Estimated by a model fitted to DFT

Task: estimate the estimated r2SCAN result for migration of the vanadium interstitial in aluminum nitride (q = 0).
Answer: migration barrier 2.01 eV

Q: What does ML-estimated HSE06 give for a Mg_Ge substitution paired with a vacancy on the Ge site in diamond-cubic Ge (space group Fd-3m) (remark: shallow levels aren't counted)?
A: The -1/-2 level below the conduction band minimum is 0.49 eV.

Q: What does ML-estimated HSE give for germanium substituting for indium neighboring a vanadium interstitial defect in bixbyite In$_{2}$O$_{3}$ (space group Ia-3, #206)?
A: The binding energy E$_{b}$ for ($\mathrm{Ge_{In}}$–$\mathrm{vanadium_{i}}$)[4+] formed from $\mathrm{Ge_{In}}$[+] + $\mathrm{vanadium_{i}}$[3+] (isolated defects minus complex) is -0.59 eV.

Q: What does ML-HSE06 give for a single O interstitial adjacent to the Cu_i defect in monoclinic ZrO2 (space group P21/c) (remark: shallow levels aren't counted)?
A: The energy of the 0/-1 transition above the valence band top is 2.87 eV.

Q: What does ML-predicted HSE06 give for Si on the Ga sublattice with In occupying one Ga site as its nearest neighbour in zinc-blende GaAs?
A: The reaction energy gain for In_Ga(0) + Si_Ga(+1) → In_Ga–Si_Ga(+1) is 0.02 eV.

Q: What does estimated HSE06 give for a vacant As site next to the Sr_Al substitutional defect in zinc-blende AlAs?
A: The binding energy for Sr_Al(-1) + v_As(+1) → Sr_Al–v_As(0) is 1.84 eV.

Q: What does ML-estimated HSE06 give for a complex of Al on the W site and interstitial Fe in bulk 2H-WSe2?
A: The pair binding energy at total charge -1 is 2.01 eV.

Q: What does ML-HSE06 give for N on C's site next to interstitial Cl in diamond (remark: shallow levels aren't counted)?
A: The (+2/+1) level measured from the valence band maximum is 0.64 eV.